These calculated values have been blurred a little, so none is exact.

Density functional theory with approximate r²SCAN puts the ΔE relative to the closest pair (lowest found, q = +1, d = 4.57 Å) for F on O's site next to Ge on Zr's site in monoclinic ZrO2 (P21/c) at about 0.25 eV.
The energy difference ΔE (substitutional site in the 2nd Ge atomic plane minus main interfacial site) obtained with approximate HSE06 for substitutional Mg on Ge or Si sites at the Ge/Si(001) interface (1.69×10¹⁴ cm⁻²) is -0.01 eV.
For reference, the approximate HSE06 interface segregation energy with respect to a bulk-like site in In0.5Al0.5As for substitutional Sn on the Al or In site at the In0.5Al0.5As/InP(001) heterointerface (1.43×10¹⁴ cm⁻²) is 0.0 eV.
Our approximate r²SCAN estimate of the segregation energy normalized by the number of defects for a Σ3(112) iridium grain boundary with phosphorus segregated to interstitial site 1 is about -1.5 eV.
The value we adopt for the approximate PBE0 (+/0) level relative to the valence band maximum of the complex formed by a substitutional N impurity at the O site and a substitutional Mg impurity at the Si site (NO–MgSi) in α-quartz SiO2 (remark: Mg_Si–N_O can rearrange into a lower defect) is 2.90 eV.
Property: CBO (In0.5625Al0.4375As0.25P0.75 relative to InP); system: the indium phosphide/In0.5625Al0.4375As0.25P0.75 interface (substrate: InP(110)); approximate HSE06+SOC value: about 0.50 eV.
What does approximate dielectric-dependent hybrid+SOC give for the VBO (β-Al1.25Ga0.75O3 relative to β-Al0.75Ga1.25O3) of the β-(AlxGa1−x)2O3 (x = 0.625)/β-(AlxGa1−x)2O3 (x = 0.375) interface (substrate: β-Al0.75Ga1.25O3(010)) (remark: this method failed a lab check: barrier for holes)? 0.2 eV.
Our approximate r²SCAN+rVV10 with HSE06 band edges estimate of the CBO (arsenene relative to GaSe) for a bilayer with arsenene on top of gallium selenide is 0.1 eV.
For Ga0.9Al0.1O1.09N0.27 on gallium nitride (remark: a learned potential made the glass; this method failed a lab check: barrier for electrons), the CBO (Ga0.9Al0.1O1.09N0.27 relative to GaN) at the approximate r²SCAN with hybrid band edges level of theory is 0.33 eV.
The approximate r²SCAN functional places the dopant segregation energy (interface minus Si bulk) for N in place of Ge or Si at the interface of Ge on Si(111) (1.95×10¹⁴ per cm²) (remark: another sort of site lies lower) at -0.1 eV.
What does approximate HSE06+SOC give for the segregation energy relative to the bulk of the P-on-Si defect in atomic layer 3 (site 4, next to 4 Si atoms) of the Si/amorphous Ti0.50Si0.50 junction, wide sample 5? about -0.5 eV.
Approximate r²SCAN puts the segregation energy normalized by the number of defects for a Σ11(113) grain boundary in Cu with O in hole 1, in a 3-fold cell at -1.1 eV.
